Estimates, from a fitted model

Columns: ML-estimated linear thermal expansion coefficient [ppm/K]; ML-estimated volume per atom [Å³]; ML-estimated Debye temperature [K]; ML-estimated melting temperature [K]
Ta2PbC | 8, 16.11, 240, 2186
CdBr | 38, 29.2, 140, 699
CaMo0.7W0.3O4 | 14, 13.02, 370, 1711
KNaBeF4 (P63) | 27, 13.76, 360, 906
Cl3HTl2 | 34, 26.7, 120, 434
Mg13Ti3Ga2Ni2O24 | 10, 10.14, 710, 2042
RhPb4 | 19, 26.0, 130, 718
Ti6AlSiSn4 | 12, 18.22, 400, 1675